Estimates from a network trained on simulations.

When the cubic Bi4Ge3O12(110)/rhombohedral B6As(10-11) heterojunction is calculated with ML-r2SCAN+rVV10 with HSE06 band edges, the ΔE_v (Bi4Ge3O12 relative to B6As) is -1.15 eV. When F-43m ErNiSb(110) on Immm Li2PdO2(001) is calculated with ML-r2SCAN+rVV10 with HSE06 band edges (remark: 4f levels left out), the ΔE_v (ErNiSb relative to Li2PdO2) is 2.36 eV. When the tetragonal InGaSb2(100) [zincblende (110)]/orthorhombic BaCO3(001) heterojunction is calculated with ML-r2SCAN+rVV10 with HSE06 band edges, the ΔE_v (InGaSb2 relative to BaCO3) is 2.38 eV. We ran ML-r2SCAN+rVV10 with HSE06 band edges on the trigonal Pr2O2S(01-11)/tetragonal YVO4(110) heterojunction (remark: 4f levels left out) and found that its ΔE_v (Pr2O2S relative to YVO4) is 2.48 eV. When the rhombohedral InF3(01-12)/tetragonal Cu2ZnSiTe4(001) heterojunction is calculated with ML-r2SCAN+rVV10 with HSE06 band edges, the ΔE_v (InF3 relative to Cu2ZnSiTe4) is -5.74 eV. When the hexagonal SrCuAs(0001)/orthorhombic Ca3AsN(110) heterojunction is calculated with ML-r2SCAN+rVV10 with HSE06 band edges, the ΔE_v (SrCuAs relative to Ca3AsN) is 0.61 eV. We ran ML-r2SCAN+rVV10 with HSE06 band edges on the trigonal CaI2(0001)/cubic GeTe(100) heterojunction and found that its ΔE_v (CaI2 relative to GeTe) is -2.64 eV. We ran ML-r2SCAN+rVV10 with HSE06 band edges on the hexagonal CdS(11-20)/rhombohedral KErTe2(0001) heterojunction (remark: 4f levels left out) and found that its ΔE_v (CdS relative to KErTe2) is -2.67 eV. We ran ML-r2SCAN+rVV10 with HSE06 band edges on the tetragonal Cu2CdSiTe4(001)/cubic LaP(100) heterojunction and found that its ΔE_v (Cu2CdSiTe4 relative to LaP) is -0.20 eV. We ran ML-r2SCAN+rVV10 with HSE06 band edges on the cubic Li2S(111)/trigonal Nd2O2Se(0001) heterojunction (remark: 4f levels left out) and found that its ΔE_v (Li2S relative to Nd2O2Se) is -0.71 eV. We ran ML-r2SCAN+rVV10 with HSE06 band edges on the rhombohedral CdCl2(0001)/orthorhombic BaI2(001) heterojunction and found that its ΔE_v (CdCl2 relative to BaI2) is -3.18 eV. We ran ML-r2SCAN+rVV10 with HSE06 band edges on the orthorhombic InGaN2(110) [wurtzite (10-10)]/cubic Si(100) heterojunction and found that its ΔE_v (InGaN2 relative to Si) is -1.35 eV. We ran ML-r2SCAN+rVV10 with HSE06 band edges on the cubic GaSb(100)/cubic GaAs(110) heterojunction and found that its ΔE_v (GaSb relative to GaAs) is 0.46 eV. When the rhombohedral InF3(01-12)/orthorhombic Bi2SiO5(110) heterojunction, coincidence cell 2 is calculated with ML-r2SCAN+rVV10 with HSE06 band edges, the ΔE_v (InF3 relative to Bi2SiO5) is -3.79 eV. When the cubic Xe(111)/cubic InSb(111)A heterojunction is calculated with ML-r2SCAN+rVV10 with HSE06 band edges, the ΔE_v (Xe relative to InSb) is -3.94 eV. We ran ML-r2SCAN+rVV10 with HSE06 band edges on the monoclinic HfS3(001)/monoclinic HfSe3(001) heterojunction and found that its ΔE_v (HfS3 relative to HfSe3) is -0.92 eV.